ML estimates for possibly hypothetical materials

[ML-HSE06] Cs5Cd2H10Rh in No. 64: estimated band gap = 2.70 eV
[ML-r2SCAN] Pt5Al2Si in No. 55: plasma frequency = 3.52 eV
[ML-r2SCAN] amorphous Si0.95Sc0.05O1.114N0.574 (remark: a learned potential made the glass): formation energy = -2.21 eV/atom
[ML-r2SCAN] MgTi4N4 in I4/m: bulk modulus = 209 GPa
[ML-r2SCAN] ordered Ba1.5Sr1.5Ge2 in No. 38: estimated band gap = 0.00 eV
[ML-r2SCAN+rVV10] Rb2LiPbCl5 in No. 36: energy of formation = -1.96 eV/atom
[ML-r2SCAN] LiGaAl4S8 in P-42m: mean electron mass = 0.49 m_e
[ML-r2SCAN+U and HSE06] ScPO3 in No. 148: static permittivity = 9.0
[ML-r2SCAN+rVV10] amorphous Ta46W23Si20Mo11 oxide (remark: a learned potential made the glass): density = 5.58 g/cm³
[ML-r2SCAN] amorphous Ga89Zn8Sn3 oxide (remark: a learned potential made the glass): static dielectric constant = 11.5
[ML-r2SCAN+D3] amorphous Ga36Ge34Si13As9Se8 (remark: a learned potential made the glass): formation energy = -0.25 eV/atom
[ML-r2SCAN] Mn6Tl3InSi2 in No. 111, (103)-oriented surface: work function = 4.07 eV